Machine-learning estimates, not calculations

1. zinc-blende Si0.5Ge0.5, Sc_{Ge}-Ag_{Si} complex, ordered alloy phase: ML-HSE06 binding energy (positive if they attract) (between neutral defects) 0.87 eV
2. cubic InP in No. 216, Mn_{i}-F_{P} complex: ML-estimated HSE06 (remark: shallow levels aren't counted) transition level below conduction band (+2/+1) 0.87 eV
3. hexagonal La2O3, Cu_{La}-Cd_{La} complex: ML-predicted HSE06 binding energy (positive if they attract) (Fermi level at the conduction band's bottom) -0.46 eV
4. ferroelectric orthorhombic HfO2, Cr_{i}-Vac_{Hf} complex: surrogate HSE06 binding energy (positive if they attract) (v_Hf(-1) + Cr_i(+3) → v_Hf–Cr_i(+2)) 4.32 eV
5. beta-Ga2O3 in No. 12, Cd_{Ga}-Ca_{Ga} complex: ML-HSE06 binding energy (positive if they attract) (Ca_Ga(-1) + Cd_Ga(0) → Ca_Ga–Cd_Ga(-1)) 0.16 eV
6. β-Si3N4 in No. 176, In_{Si}-Ge_{Si} complex: ML-HSE06 binding energy (positive if they attract) (Ge_Si(-2) + In_Si(-1) → Ge_Si–In_Si(-3)) -0.72 eV
7. 2H-AlN, K_{i}-C_{N} complex: surrogate HSE06 binding energy (positive if they attract) (C_N(+1) + K_i(+1) → C_N–K_i(+2)) -0.11 eV
8. diamond cubic Si in Fd-3m, N on Si's site next to interstitial Na: estimated HSE06 binding energy (positive if they attract) (N_Si(-1) + Na_i(+1) → N_Si–Na_i(0)) 1.16 eV